crystal; space group; system; functional; remark; result
GaAsP (P content 81.25%)/AlAs, coherently strained to (110)-oriented GaP; -; -; ML-HSE06 + SOC; this method failed a lab check; electron barrier from the first layer into the second -0.65 eV
Bi2TeS2; R3m; at 300 K; ML-r2SCAN+rVV10; -; isotopically pure lattice thermal conductivity 1.78 W/(m K)
amorphous La96Ti4 oxynitride with 50% N; -; -; ML-DFT-r2SCAN; a learned potential made the glass; static dielectric constant 28.5
copper(I) tetrabromoaluminate; Pna2_1; sulfur atom occupying a bromine lattice site; an ML model of the study of a defect (r2SCAN+rVV10, against HSE06's band edges); further charges may be stable; defect's formation energy in mid-gap, under the growth that favours it 0.87 eV
LaYSe3; Pnma; neutral Se vacancy, Se-rich; ML-DFT-r2SCAN; -; defect formation energy 3.53 eV
La6Ti4Ga2CoPt3; P-6m2; -; ML-DFT-r2SCAN; -; plasma frequency 2.07 eV
CuGePS; R3m; C on P's site; ML-DFT-HSE06; further charges may be stable; transition level above valence band (0/-1) 0.06 eV
KSrCrBr6; P-31c; -; ML-r2SCAN+U+rVV10; -; mean electron mass 19.2 m_e